Machine-learning estimates, not calculations

When the Cd(0001)/ZnO(10−10) interface is calculated with ML-predicted r2SCAN+rVV10 (remark: this method failed a lab check: a work of adhesion's change between two substrates), the separation work is 0.88 J m⁻².

We ran ML-predicted r2SCAN+rVV10 on LiGa(111) on a Ga4GeO8(20-1) substrate (remark: this method failed a lab check: work of separation) and found that its ideal work of separation (W_sep) is 0.9 J m⁻².

When I4/mmm WSi2(001) on Pm-3m LuPd(111) is calculated with ML-predicted r2SCAN+rVV10, the ideal work of separation (W_sep) is 3.06 J m⁻².

We ran ML-predicted r2SCAN+rVV10 on Pd3S(001) on a Cr3C(010) substrate and found that its ideal work of separation (W_sep) is 4.3 J m⁻².

We ran ML-predicted r2SCAN+rVV10 on CoGa(111) on a trigonal La2O3(01-11) substrate (remark: this method failed a lab check: work of separation) and found that its ideal work of separation (W_sep) is 1.78 J m⁻².

When YSe(100) on a trigonal La2O3(0001) substrate is calculated with ML-predicted r2SCAN+rVV10 (remark: this method failed a lab check: work of separation), the ideal work of separation (W_sep) is 0.94 J m⁻².

When WC(10-10) on a MgB2(10-11) substrate is calculated with ML-predicted r2SCAN+rVV10, the ideal work of separation (W_sep) is 3.48 J m⁻².

When RuAl(100) on a Ti3AlN(100) substrate is calculated with ML-predicted r2SCAN+rVV10, the ideal work of separation (W_sep) is 7.13 J m⁻².